Surrogate-model predictions (not first-principles results):

Mn$_2$CdO$_4$ (I4$_1$/amd, no. 141) / ML-hybrid DFT (HSE06) / electronic permittivity: 4.52
LiMnCl$_3$ (P6$_3$/mmc, no. 194) / ML-r2SCAN and r2SCAN+rVV10 / electronic permittivity: 3.06